{"formula": "CuCr₄GeSe₈", "sg": "F-43m", "xc": "ML-r2SCAN", "high-frequency edge of the phonon DOS [cm⁻¹]": 282}
{"formula": "Tb₃TcO₇", "sg": "P1", "xc": "ML-r2SCAN", "high-frequency edge of the phonon DOS [cm⁻¹]": 779}
{"formula": "La₂₁Ce₃N₁₆", "sg": "C222₁", "xc": "ML-r²SCAN+rVV10", "high-frequency edge of the phonon DOS [cm⁻¹]": 443}
{"formula": "Sr₂CrNbO₆", "sg": "C2/m", "xc": "ML-r²SCAN+U", "high-frequency edge of the phonon DOS [cm⁻¹]": 846}
{"formula": "Zr₃Ti₃FeRh₂", "sg": "R-3c", "xc": "ML-r2SCAN", "high-frequency edge of the phonon DOS [cm⁻¹]": 298}
{"formula": "CdAlSbSe", "sg": "R3m", "xc": "ML-r²SCAN+rVV10", "high-frequency edge of the phonon DOS [cm⁻¹]": 367}
{"formula": "SrEr₂O₄", "sg": "Pnma", "xc": "ML-r2SCAN", "high-frequency edge of the phonon DOS [cm⁻¹]": 627}
{"formula": "Fr2RuNb2O8", "sg": "C2/c", "xc": "ML-r²SCAN+U", "high-frequency edge of the phonon DOS [cm⁻¹]": 892}
{"formula": "Y₂RuSi₂", "sg": "C2/m", "xc": "ML-r2SCAN", "high-frequency edge of the phonon DOS [cm⁻¹]": 376}
{"formula": "Ba₂ZnTi₂OS₆", "sg": "P-42₁m", "xc": "ML-r2SCAN", "high-frequency edge of the phonon DOS [cm⁻¹]": 727}
{"formula": "SrP₂N₄", "sg": "Cc", "xc": "ML-r2SCAN", "high-frequency edge of the phonon DOS [cm⁻¹]": 1258}
{"formula": "RhTaO₄", "sg": "C2/c", "xc": "ML-r²SCAN+U", "high-frequency edge of the phonon DOS [cm⁻¹]": 828}